Machine-learning estimates, not calculations

formula  functional  remark  work of separation W_sep [J/m²]
film of tetragonal Cs2HgO2 (110) on layered perovskite Ca3Ti2O7 (100)  ML-estimated r²SCAN+rVV10  -  0.6
Im-3m Mo(100) on R-3m RbLuSe2(10-11)  ML-estimated r²SCAN+rVV10  this method failed a lab check: work of separation  1.1
film of α-Al (110) on tetragonal Sn (100)  ML-estimated r²SCAN+rVV10  -  1.2
film of cubic Co2MnGa (110) on cubic Sc4C3 (110)  ML-estimated r²SCAN+rVV10  this method failed a lab check: work of separation  2.9